Surrogate-model predictions

At the estimated r2SCAN level, Mn migration by the interstitial mechanism in HfSiO4 in I41/amd (zircon-type, charge +3) shows a diffusion barrier of 0.72 eV.
According to estimated r2SCAN, Ta_i [+2] in CdTe (zinc-blende) has a rate-limiting migration barrier of 1.21 eV.
At the ML-HSE06 level, the As_O-V_O pair [-1] in Y2O3 (bixbyite) shows a diffusion barrier of 3.1 eV.
According to estimated HSE06, mobile interstitial Ba with charge +2 in TiO2 in I41/amd (anatase) has a diffusion barrier of 1.11 eV.
According to estimated HSE06, interstitial Ru diffusion in Ge in Fd-3m (diamond-cubic, charge +2) has a hopping barrier for long-range diffusion of 0.95 eV.
At the ML-r2SCAN level, Ni hopping via vacancies in ZnO in P63mc (wurtzite, on Zn's site, paired with a vacancy of Zn, charge 0) shows a migration barrier of 1.3 eV.
At the surrogate r2SCAN level, mobile interstitial Be with charge +2 in WSe2 in P63/mmc (bulk 2H) shows a migration barrier of 0.84 eV.
At the ML-predicted r2SCAN level, the 0 state of diffusing Ag interstitials in La2O3 in P-3m1 (hexagonal) shows a long-range migration barrier of 0.76 eV.